Estimates for ideal, clean interfaces

At the ML-predicted r2SCAN+rVV10 level, P63/mmc Re(0001) on Fm-3m Cs2PbCl6(100) (remark: this method failed a lab check: work of separation) shows a work of separation (WoS) of 0.44 J/m2.
According to ML-predicted r2SCAN+rVV10, the AlB2-type ThNi2 (0001)/hexagonal Ti3Se4 (10-10) interface has a work of separation (WoS) of 2.15 J/m2.
According to ML-predicted r2SCAN+rVV10, the tetragonal Ta2Ni (101)/rhombohedral NaN3 (11-20) interface (remark: this method failed a lab check: work of separation) has a work of separation (WoS) of 0.89 J/m2.
At the ML-predicted r2SCAN+rVV10 level, the cubic TiIr3 (111)/orthorhombic LaRhO3 (110) interface (remark: this method failed a lab check: work of separation) shows a work of separation (WoS) of 2.92 J/m2.
At the ML-predicted r2SCAN+rVV10 level, Au (111) in contact with MgAl2O4 (001) (remark: this method failed a lab check: a work of adhesion's change between two substrates) shows an interfacial cleavage energy of 0.72 J/m2.
At the ML-predicted r2SCAN+rVV10 level, the hexagonal MoP (0001)/trigonal Li2CeP2 (0001) interface (remark: this method failed a lab check: work of separation) shows a work of separation (WoS) of 2.5 J/m2.
At the ML-predicted r2SCAN+rVV10 level, the monoclinic Pt5Se4 (001)/cubic CdTe (110) interface (remark: this method failed a lab check: work of separation) shows a work of separation (WoS) of 0.77 J/m2.
According to ML-predicted r2SCAN+rVV10, the tetragonal TiSb2 (110)/tetragonal Ni2B (211) interface has a work of separation (WoS) of 2.8 J/m2.
According to ML-predicted r2SCAN+rVV10, the CsCl-type TiTc (110)/SnSe (100) [Pnma] interface (remark: this method failed a lab check: work of separation) has a work of separation (WoS) of 2.21 J/m2.
At the ML-predicted r2SCAN+rVV10 level, P63/mcm Y5Si3(10-10) on F-43m InAs(110) (remark: this method failed a lab check: work of separation) shows a work of separation (WoS) of 1.94 J/m2.
According to ML-predicted r2SCAN+rVV10, the 4H SiC (10-10)/orthorhombic P (010) interface has a work of separation (WoS) of 1.24 J/m2.
At the ML-predicted r2SCAN+rVV10 level, Fm-3m Co(100) on Pnma Pt3Ge2(001) shows a work of separation (WoS) of 2.82 J/m2.
At the ML-predicted r2SCAN+rVV10 level, the rhombohedral perovskite LaCuO3 (11-20)/pyroxene-type BiGaO3 (001) interface (remark: this method failed a lab check: work of separation) shows a work of separation (WoS) of 1.39 J/m2.
According to ML-predicted r2SCAN+rVV10, Ta (110) in contact with Si2N2O (110) (remark: this method failed its lab check) has an interfacial cleavage energy of 2.64 J/m2.
According to ML-predicted r2SCAN+rVV10, the tetragonal Ta2Ni (101)/SnSe (100) [Pnma] interface (remark: this method failed a lab check: work of separation) has a work of separation (WoS) of 2.59 J/m2.
According to ML-predicted r2SCAN+rVV10, the rhombohedral Ti5Al2C3 (0001)/monoclinic Te2O5 (001) interface (remark: this method failed a lab check: work of separation) has a work of separation (WoS) of 3.94 J/m2.